Surrogate-model predictions

| Compound | Space group | Case | Theory | Result |
|---|---|---|---|---|
| cubic indium phosphide | F4̄3m, no. 216 | barium–arsenic defect pair (Ba_In–As_In) | surrogate HSE | complex binding energy (As_In× + Ba_In′ → (As_In-Ba_In)′, positive = bound) 0.51 eV |
| zinc-blende gallium phosphide | - | tin–nitrogen defect pair (Sn_Ga–N_P) | surrogate HSE | complex binding energy (Fermi energy at the valence band edge, positive = bound) 0.04 eV |
| 4H-silicon carbide | P6₃mc, no. 186 | copper–titanium defect pair (Cuᵢ–Ti_Si) | estimated HSE | complex binding energy (Fermi energy at the conduction band edge, positive = bound) 0.76 eV |
| ordered Hf₀.₅Zr₀.₅O₂ | Pc, no. 7 | rhenium–calcium defect pair (Re_Hf–Ca_Hf), alloy with ordered site occupancy | ML-predicted HSE | complex binding energy (neutral defects, positive = bound) 4.96 eV |
| diamond cubic silicon | Fd3̄m, no. 227 | sodium–carbon defect pair (Naᵢ–Cᵢ) | ML-HSE | complex binding energy (Cᵢ′ + Naᵢ• + e⁻ → (Cᵢ-Naᵢ)′, positive = bound) 1.12 eV |
| MgO (magnesium oxide) | Fm3̄m, no. 225 | pair made of interstitial vanadium and substitutional barium on the magnesium site | estimated HSE | complex binding energy (neutral defects, positive = bound) 0.3 eV |
| alpha-quartz germanium dioxide | P3₁21, no. 152 | hydrogen–magnesium defect pair (Hᵢ–Mg_Ge) | surrogate HSE | complex binding energy (Mg_Ge× + Hᵢ• → (Mg_Ge-Hᵢ)•, positive = bound) 1.21 eV |
| zinc-blende ZnSe | - | vacancy–lanthanum defect pair (V_Zn–La_Zn) | ML-estimated HSE | complex binding energy (La_Zn• + V_Zn′′ → (La_Zn-V_Zn)′, positive = bound) 1.04 eV |
| 2H-tungsten diselenide | - | zinc–hafnium defect pair (Zn_W–Hf_W) | ML-estimated HSE | complex binding energy (neutral defects, positive = bound) 0.66 eV |
| CuAu-I ordered In₀.₅Ga₀.₅As | P4̄m2, no. 115 | zirconium–lanthanum defect pair (Zr_Ga–La_Ga), alloy with ordered site occupancy | ML-predicted HSE | complex binding energy (La_Ga× + Zr_Ga• → (La_Ga-Zr_Ga)•, positive = bound) 0.03 eV |
| baddeleyite (zirconia) | - | silicon–germanium defect pair (Si_Zr–Ge_Zr) | estimated HSE | complex binding energy (Ge_Zr× + Si_Zr× → (Ge_Zr-Si_Zr)×, positive = bound) 0.61 eV |
| monoclinic hafnium oxide | P2₁/c, no. 14 | tantalum–cadmium defect pair (Ta_Hf–Cd_Hf) | ML-HSE | complex binding energy (Cd_Hf′′ + Ta_Hf′ → (Cd_Hf-Ta_Hf)′′′, positive = bound) -0.25 eV |